Estimated by a model fitted to DFT

Formula; Space group; System; Functional; Remark; Result
monoclinic HfO2; P21/c; Al_Hf-P_Hf pair; ML-HSE06; shallow levels aren't counted; transition level above valence band (+2/+1) 0.45 eV
α-Al2O3; -; one Li atom in place of a host Al atom immediately neighbouring the Mg_Al substitutional defect; estimated HSE06; shallow levels aren't counted; ε(+1/0) measured down from the conduction band edge 7.44 eV
SiC; F-43m; Bi(C) diffusing via V(C) [-1], 3C; ML-r2SCAN; -; migration energy 5.22 eV